Surrogate-model predictions for real and hypothetical materials (not simulated directly)

We ran ML-r2SCAN on a (11-22)-oriented In2O9Ti3 surface [No. 193] and found that its surface energy per unit area is 0.93 J m⁻².